ML-r²SCAN gives amorphous Hf42La38Ni20 oxide (remark: a learned potential made the glass) a static dielectric constant of 21.3.
ML-r²SCAN gives glassy Si–B–Al–O–N (22.3 at.% Si, 14.6 at.% B, 1.5 at.% Al, 47.4 at.% O and 14.2 at.% N) (remark: a learned potential made the glass) a static dielectric constant of 4.42.
ML-r²SCAN gives amorphous Si84N16 at 2.397 g/cm³ (remark: a learned potential made the glass) a static dielectric constant of 16.3.
ML-r²SCAN gives amorphous Si73Mg15P7Al5 oxide (remark: a learned potential made the glass) a static dielectric constant of 4.67.